Neural-network predictions for known or invented materials (not calculations).

SrAl3F11 (Fmmm) / ML-DFT-r2SCAN / estimated E_gap 7.71 eV
glassy antimony-tellurium-selenium (30 at.% Sb, 64 at.% Te and 6 at.% Se) / ML-r²SCAN+rVV10 (remark: a learned potential made the glass) / mass density (ρ) 5.84 g/cm³
a-Al2O3 with a crystalline Zr3MoC4 metal gate / ML-DFT-r2SCAN (remark: a learned potential made the glass; this method failed a lab check) / effective metal work function 3.91 eV
CuCdGaS3 (Cm), As on Ga's site / ML-DFT-HSE06 (remark: further charges may be stable) / transition level ε(+/0) measured from the VBM 0.41 eV
Ga3MoN3 (P63/m), (10-11) surface / ML-r²SCAN+rVV10 / surface energy 1.12 J/m2
a-P0.7Y0.3O1.6N0.4 on 4H-SiC / ML-r²SCAN with hybrid band edges (remark: a learned potential made the glass; this method failed a lab check) / CBO (P0.7Y0.3O1.6N0.4 relative to 4H-SiC) 3.06 eV
Al3Os on amorphous ZrO2 / ML-DFT-r2SCAN (remark: a learned potential made the glass; this method failed a lab check) / effective metal work function 3.66 eV
AgBiSe2 (R-3m), Pb-on-Bi substitution / ML-DFT-HSE06 (remark: further charges may be stable) / transition level ε(0/−) measured from the VBM 0.00 eV
Ru(0001) on KCl(110) (rock salt structure) / ML-r²SCAN+rVV10 with HSE06 band edges / n-type barrier height 2.53 eV
ThSeS (Pnma) / ML-DFT-r2SCAN / isotope-pure κph at T = 300 K, averaged over directions (BTE, r2SCAN) 2.46 W m-1 K-1
CsZnSb (P6_3/mmc), (10-10) facet / ML-DFT-r2SCAN / VBM depth below vacuum 2.81 eV
Ru5Si3 (110) [Pbam]/CaPdF6 (01-12) [R-3] / ML-r²SCAN+rVV10 (remark: this method failed a lab check) / work per unit area to separate the interface into two free surfaces 2.82 J/m2